KTaO3/Sr0.5Pb0.5HfO3 on PbSnO3(001); an ML model of a dielectric-dependent hybrid with spin–orbit coupling (remark: this method failed a lab check); valence band lineup (KTaO3 measured from Sr0.5Pb0.5HfO3) -0.81 eV
TiN (001) on top of CaSnO3 (001); ML-r²SCAN+rVV10 with HSE06 band edges; n-type barrier height 0.24 eV
BaRhPd (Pnma, no. 62), Ba_Pd–Pd_Ba double antisite, charge: 0; ML-r²SCAN; energy required to interchange two atoms on nearby lattice sites 2.89 eV
Y2MoO6 (I41/acd, no. 142); ML-HSE06; predicted bandgap energy 3.65 eV
Ca2Sc2As5P (P42/mmc); ML-r²SCAN; plasma energy 4.66 eV
MoPd (Pnma), (210) surface; ML-r²SCAN; WF 4.74 eV
Li (100) [Im-3m]/MgCO3 (10-14) [R-3c] interface; ML-r²SCAN+rVV10 (remark: this method failed a lab check); W_sep 0.52 J/m^2
calcium gallate (P21, no. 4); ML-r²SCAN; electronic contribution to the dielectric constant from r2SCAN 3.18
ordered In0.25Ga0.75N (Cm, no. 8), indium-site calcium; an ML model of the study of a defect (r²SCAN, against HSE06's band edges, with one trapped carrier's self-interaction removed) (remark: further charges may be stable); mid-gap defect formation energy in the most favourable chemical-potential limit 2.58 eV
Sc2O3 on an InAlAs2 substrate; ML-r²SCAN with hybrid band edges (remark: a learned potential made the glass; this method failed a lab check); electron barrier height 1.75 eV
NdZn (110) [Pm-3m]/SrBi2O4 (100) [C2/m] interface; ML-r²SCAN+rVV10 (remark: this method failed a lab check); W_sep 1.04 J/m^2
Ti9Se2 (010) [Pbam]/CoGa (110) [Pm-3m] interface; ML-r²SCAN+rVV10 (remark: this method failed a lab check); W_sep 2.71 J/m^2
largely disordered BaY on Al2O3; ML-r²SCAN (remark: a learned potential made the glass); unrelaxed interfacial separation energy per unit area 3.38 J/m^2
Sr2IrO3 (Immm, no. 71); ML-PBEsol with spin–orbit coupling; room-temperature resistivity 13.0 micro-ohm cm
FeCoO3 (Pnma, no. 62); ML-r²SCAN+rVV10; shear modulus μ 109 GPa
MgZnO2 (R-3m), (10-14) surface; ML-r²SCAN; ionization energy 5.29 eV